Q: What does ML-r2SCAN give for orthorhombic GePtSm [Pmmn, no. 59]?
A: The G-modulus is 54 GPa.

Q: What does ML-DD-RSH-CAM give for the V_F defect in cubic CuF6Rb2Rh [Fm-3m, no. 225] (remark: further charges may be stable)?
A: The (0/1−) acceptor level above the valence band is 2.96 eV.

Task: estimate the ML-r2SCAN+rVV10 with HSE06 band edges result for a Tl (0001) coating on HfSiO4 (100) (zircon type).
Answer: Ec − EF at the interface 2.10 eV

Q: What does ML-r2SCAN give for orthorhombic FNaRaSe [Pbcm, no. 57]?
A: The εs is 10.9.

Task: estimate the ML-HSE06 result for tetragonal vanadyl phosphate (VO(PO4)) [P4/nmm, no. 129].
Answer: predicted Eg 3.07 eV

Task: estimate the ML-r2SCAN result for Mg2Al5Co3Si3 [P4/nmm].
Answer: bulk modulus K 116 GPa

Q: What does ML-r2SCAN give for tetragonal Co2La12NiSc6Sn6 [I-4m2, no. 119]?
A: The Drude plasma energy ħΩ_p is 1.54 eV.

Q: What does ML-r2SCAN+rVV10 with HSE06 band edges give for an Al3Sc (111) coating on NaTaO3 (120) (orthorhombic perovskite type)?
A: The Ec − EF at the interface is -0.12 eV.